Learned estimates of DFT results for possibly hypothetical materials (not calculations)

When B3AsP2 [P-1] is calculated with ML-r2SCAN, the estimated bandgap volume deformation potential α_V is 1.08 eV. When Na2ZnSi2P4 [P-4m2] is calculated with ML-r2SCAN+rVV10, the estimated bandgap volume deformation potential α_V is 1.37 eV. We ran ML-r2SCAN+U on CoNbO4 [Cmmm, no. 65] and found that its estimated bandgap volume deformation potential α_V is -0.20 eV. When C15H22S3 [P1, no. 1] is calculated with ML-r2SCAN+rVV10, the estimated bandgap volume deformation potential α_V is 0.50 eV. When HoSb3Te3S3 [Cm] is calculated with ML-r2SCAN+rVV10 (remark: 4f levels left out), the estimated bandgap volume deformation potential α_V is 2.98 eV. When TiFeMo2O9 [P-1, no. 2] is calculated with ML-r2SCAN+U, the estimated bandgap volume deformation potential α_V is 2.37 eV. We ran ML-r2SCAN+U+rVV10 on ScO2 [P-3m1, no. 164] and found that its estimated bandgap volume deformation potential α_V is -0.72 eV. When C4H4Br2CuN8O6 [P21/c, no. 14] is calculated with ML-r2SCAN+rVV10, the estimated bandgap volume deformation potential α_V is 0.29 eV. When HfSn2O6 [I4/mmm, no. 139] is calculated with ML-r2SCAN, the estimated bandgap volume deformation potential α_V is -9.05 eV. When Rb2Sn(PO4)2 [P-3, no. 147] is calculated with ML-r2SCAN, the estimated bandgap volume deformation potential α_V is -3.96 eV. We ran ML-r2SCAN+rVV10 on AlSiSe3 [P-31m, no. 162] and found that its estimated bandgap volume deformation potential α_V is 0.95 eV. When CaAu2F8 [I-4, no. 82] is calculated with ML-r2SCAN, the estimated bandgap volume deformation potential α_V is 0.16 eV. We ran ML-r2SCAN+U on HoTi5Cr2O14 [P-31m, no. 162] (remark: 4f levels left out) and found that its estimated bandgap volume deformation potential α_V is 1.05 eV. We ran ML-r2SCAN+rVV10 on LaMgScSe2S2 [P-1, no. 2] and found that its estimated bandgap volume deformation potential α_V is 2.00 eV. We ran ML-r2SCAN on Ta12Bi2WO36 [F-43m] and found that its estimated bandgap volume deformation potential α_V is -2.23 eV. We ran ML-r2SCAN+rVV10 on YPSe3S [Ccce, no. 68] and found that its estimated bandgap volume deformation potential α_V is 1.93 eV. When FrCsPd4Cl10 [Pnma, no. 62] is calculated with ML-r2SCAN+rVV10, the estimated bandgap volume deformation potential α_V is 0.62 eV. We ran ML-r2SCAN on Li2SiF6 [P21/c, no. 14] and found that its estimated bandgap volume deformation potential α_V is -5.79 eV. We ran ML-r2SCAN+U on KTP-type NaV(PO4)F and found that its estimated bandgap volume deformation potential α_V is 0.24 eV. When CsHWO4 [P21/c] is calculated with ML-r2SCAN, the estimated bandgap volume deformation potential α_V is -0.45 eV. We ran ML-r2SCAN+U+rVV10 on Co(OH)2 [C2/m] and found that its estimated bandgap volume deformation potential α_V is -2.61 eV. When Y2CuLa4O10 [P21/c, no. 14] is calculated with ML-r2SCAN, the estimated bandgap volume deformation potential α_V is 1.43 eV. When Sr2CaAl2As4 [C2/m, no. 12] is calculated with ML-r2SCAN+rVV10, the estimated bandgap volume deformation potential α_V is 2.29 eV. When Ba2GeO3 [P213] is calculated with ML-r2SCAN, the estimated bandgap volume deformation potential α_V is -0.06 eV. We ran ML-r2SCAN on CsZn2F5 [C2/c] and found that its estimated bandgap volume deformation potential α_V is -2.49 eV. We ran ML-r2SCAN+rVV10 on BaSrGe2Se4 [P2/m, no. 10] and found that its estimated bandgap volume deformation potential α_V is 0.64 eV. We ran ML-r2SCAN on Eu2HoFeO6 [P21/c, no. 14] (remark: 4f levels left out) and found that its estimated bandgap volume deformation potential α_V is -0.76 eV. When Li2MgSiTe3S [Cm, no. 8] is calculated with ML-r2SCAN+rVV10, the estimated bandgap volume deformation potential α_V is 1.20 eV. When LaCaIrO5 [C2/c, no. 15] is calculated with ML-r2SCAN+U, the estimated bandgap volume deformation potential α_V is 0.28 eV. When RbNaPr4Br7Cl7 [P-1] is calculated with ML-r2SCAN+rVV10 (remark: 4f levels left out), the estimated bandgap volume deformation potential α_V is 0.87 eV. When Zr2Mn5CoNiO11 [C2/m, no. 12] is calculated with ML-r2SCAN+U, the estimated bandgap volume deformation potential α_V is 1.92 eV. When SrSbF7 [P-1, no. 2] is calculated with ML-r2SCAN, the estimated bandgap volume deformation potential α_V is 0.31 eV.